Estimated by a model fitted to DFT

B2 NdCd(100)/tetragonal WO₃(001)
functional: ML-predicted r2SCAN+rVV10
remark: this method failed a lab check: work of separation
work of separation per unit area: 3.9 J m⁻²

CuAu-type NbIr(101)/rhombohedral As(0001)
functional: ML-predicted r2SCAN+rVV10
work of separation per unit area: 2.1 J m⁻²

face-centered cubic Au(110)/trigonal TiTe₂(0001)
functional: ML-predicted r2SCAN+rVV10
work of separation per unit area: 1 J m⁻²

hexagonal TaS₂(0001)/hexagonal Nb₃Se₄(112̄0)
functional: ML-predicted r2SCAN+rVV10
work of separation per unit area: 0.4 J m⁻²

trigonal Ta₂C(011̄1)/orthorhombic GeS(100)
functional: ML-predicted r2SCAN+rVV10
remark: this method failed a lab check: work of separation
work of separation per unit area: 1.6 J m⁻²

tetragonal CuAu(001)/chalcopyrite MgGeAs₂(001)
functional: ML-predicted r2SCAN+rVV10
remark: this method failed a lab check: work of separation
work of separation per unit area: 2.2 J m⁻²

orthorhombic PtGe(001)/orthorhombic MoGe₂(001)
functional: ML-predicted r2SCAN+rVV10
work of separation per unit area: 2.7 J m⁻²

tetragonal VNi₃(001)/orthorhombic CaSO₄(010)
functional: ML-predicted r2SCAN+rVV10
remark: this method failed a lab check: work of separation
work of separation per unit area: 0.7 J m⁻²

film of Ca(001) on BaO(110)
functional: ML-predicted r2SCAN+rVV10
remark: this method failed a lab check: a work of adhesion's change between two substrates
interface separation energy: 1 J m⁻²

tetragonal ZnSnAs₂(110)/tetragonal SnF₄(001)
functional: ML-predicted r2SCAN+rVV10
work of separation per unit area: 0.3 J m⁻²

fcc Cu(100)/cubic LaNi₂(110)
functional: ML-predicted r2SCAN+rVV10
work of separation per unit area: 3.2 J m⁻²

film of La(001) on Mg-terminated KMgF₃(001)
functional: ML-predicted r2SCAN+rVV10
remark: this method failed a lab check: a work of adhesion's change between two substrates
interface separation energy: 0.5 J m⁻²